Machine-learning estimates, not calculations

crystal; method; remark; work of separation [J/m²]
film of Cmcm SrSn(111) on P6_3/mmc Sm(0001); ML-r2SCAN+rVV10; -; 1.5
film of Cmcm BaZnOS(110) on F-43m ErAuSn(110); ML-r2SCAN+rVV10; -; 1.9
film of P6/mmm SrAg5(10-10) on R-3m Sb2Te3(0001); ML-r2SCAN+rVV10; this method failed a lab check: work of separation; 1.1
film of P2_12_12 Pd7Se4(100) on P-43m Cu3VS4(100); ML-r2SCAN+rVV10; this method failed a lab check: work of separation; 1.2
film of P-3m1 HfS2(0001) on Fm-3m BaF2(110); ML-r2SCAN+rVV10; -; 0.2
film of P6_3/mmc Cr2AlC(10-10) on Im-3m Nb(110); ML-r2SCAN+rVV10; -; 3.5
film of Fm-3m NaI(100) on P4_2/mmc PtS(110); ML-r2SCAN+rVV10; -; 0.4
film of Pm-3m Fe4N(110) on Pa-3 MgSe2(110); ML-r2SCAN+rVV10; this method failed a lab check: work of separation; 2.8